Estimates for ideal, clean interfaces

ML-r2SCAN+rVV10 predicts that the ErSb(100) [Fm-3m]/MoGe2(001) [Pnma] interface has a work of interfacial separation of 1.84 J m⁻².
ML-r2SCAN+rVV10 gives Im-3m Li(111) on P6/mmm NdGa2(0001) a work of interfacial separation of 1.95 J m⁻².
ML-r2SCAN+rVV10 predicts that the SnTe(110) [Fm-3m]/MgAl2O4(110) [Fd-3m] interface has a work of interfacial separation of 0.6 J m⁻².
ML-r2SCAN+rVV10 predicts that the Sb2Te(0001) [P-3m1]/Ag2MoO4(111) [Fd-3m] interface (remark: this method failed a lab check: work of separation) has a work of interfacial separation of 0.66 J m⁻².
ML-r2SCAN+rVV10 predicts that the MoO2(001) [P4_2/mnm]/CaSe(100) [Fm-3m] interface (remark: this method failed a lab check: work of separation) has a work of interfacial separation of 1 J m⁻².
ML-r2SCAN+rVV10 predicts that Im-3m Cs(111) on P63/mmc WS2(0001) (remark: this method failed a lab check: work of separation) has a work of interfacial separation of 0.55 J m⁻².
ML-r2SCAN+rVV10 gives Au(001) on MgCO3(10−14) (calcite structure) (remark: this method failed a lab check: a work of adhesion's change between two substrates) a work of separation (WoS) of 0.45 J m⁻².
ML-r2SCAN+rVV10 gives the Ti2GaN(10-10) [P6_3/mmc]/Ti3Al(10-10) [P6_3/mmc] interface a work of interfacial separation of 2.93 J m⁻².
ML-r2SCAN+rVV10 predicts that the LaZn(100) [Pm-3m]/GaSb(100) [F-43m] interface (remark: this method failed a lab check: work of separation) has a work of interfacial separation of 2.11 J m⁻².
ML-r2SCAN+rVV10 predicts that Re(0001) on BeO(11−20) (wurtzite structure) (remark: this method failed a lab check: a work of adhesion's change between two substrates) has a work of separation (WoS) of 1.12 J m⁻².
ML-r2SCAN+rVV10 gives the AlB2(0001) [P6/mmm]/Cd(0001) [P6_3/mmc] interface a work of interfacial separation of 1.14 J m⁻².
ML-r2SCAN+rVV10 predicts that the Rh(111) [Fm-3m]/CoS2(100) [Pa-3] interface has a work of interfacial separation of 2.56 J m⁻².
ML-r2SCAN+rVV10 predicts that the CuAl2(211) [I4/mcm]/V2AlC(0001) [P6_3/mmc] interface has a work of interfacial separation of 4.09 J m⁻².
ML-r2SCAN+rVV10 gives Pmmn Cu3Ge(100) on Pmmn Cu3Al(100) a work of interfacial separation of 3.08 J m⁻².
ML-r2SCAN+rVV10 predicts that the HgF2(110) [Fm-3m]/LaSF(101) [P4/nmm] interface has a work of interfacial separation of 2.05 J m⁻².
ML-r2SCAN+rVV10 gives R-3 Pd20Te7(01-12) on I4/mmm K2HgO2(001) (remark: this method failed a lab check: work of separation) a work of interfacial separation of 0.55 J m⁻².
ML-r2SCAN+rVV10 predicts that Pm-3m YPt3(111) on I-42d CuAlSe2(103) (remark: this method failed a lab check: work of separation) has a work of interfacial separation of 1.96 J m⁻².
ML-r2SCAN+rVV10 predicts that the AgGaTe2(101) [I-42d]/InGaSb2(100) [P-4m2] [zincblende (110)] interface has a work of interfacial separation of 0.54 J m⁻².
ML-r2SCAN+rVV10 gives the TbHg(111) [Pm-3m]/TiSe2(0001) [P-3m1] interface a work of interfacial separation of 1.93 J m⁻².
ML-r2SCAN+rVV10 gives the CoB(110) [Pnma]/Zr3Te(110) [I-4] interface a work of interfacial separation of 5.22 J m⁻².
ML-r2SCAN+rVV10 predicts that the HfO2(101) [P4_2/nmc]/GaS(0001) [P6_3/mmc] interface has a work of interfacial separation of 0.47 J m⁻².
ML-r2SCAN+rVV10 gives the ScSi(001) [Cmcm]/YOF(0001) [R-3m] interface (remark: this method failed a lab check: work of separation) a work of interfacial separation of 0.68 J m⁻².
ML-r2SCAN+rVV10 gives Pm-3m BaNbO3(110) on Im-3m K(100) a work of interfacial separation of 0.49 J m⁻².
ML-r2SCAN+rVV10 predicts that Imm2 Cu2GeTe3(101) on P-3m1 SnS2(0001) (remark: this method failed a lab check: work of separation) has a work of interfacial separation of 0.38 J m⁻².
ML-r2SCAN+rVV10 gives the Nb(110) [Im-3m]/CuAl2(101) [I4/mcm] interface a work of interfacial separation of 3.44 J m⁻².
ML-r2SCAN+rVV10 predicts that the RuAl(100) [Pm-3m]/CsCl(100) [Pm-3m] interface (remark: this method failed a lab check: work of separation) has a work of interfacial separation of 0.93 J m⁻².
ML-r2SCAN+rVV10 predicts that the CoGe(001) [C2/m]/GaAs(100) [F-43m] interface (remark: this method failed a lab check: work of separation) has a work of interfacial separation of 2.67 J m⁻².
ML-r2SCAN+rVV10 predicts that the LaOCl(001) [P4/nmm]/SrCuAs(10-10) [P6_3/mmc] interface has a work of interfacial separation of 0.7 J m⁻².
ML-r2SCAN+rVV10 gives the Nb3Sn(110) [Pm-3n]/AlGaN2(100) [Pmc2_1] [wurtzite (11-20)] interface (remark: this method failed a lab check: work of separation) a work of interfacial separation of 3.28 J m⁻².
ML-r2SCAN+rVV10 predicts that Pm-3m LaZn(110) on I222 Ag2BaSnS4(001) (remark: this method failed a lab check: work of separation) has a work of interfacial separation of 1.81 J m⁻².
ML-r2SCAN+rVV10 gives the Nb3Sn(100) [Pm-3n]/LiI(100) [Fm-3m] interface (remark: this method failed a lab check: work of separation) a work of interfacial separation of 0.67 J m⁻².
ML-r2SCAN+rVV10 gives Fd-3m Ge(110) on Pnma LaGaO3(001) a work of interfacial separation of 1.18 J m⁻².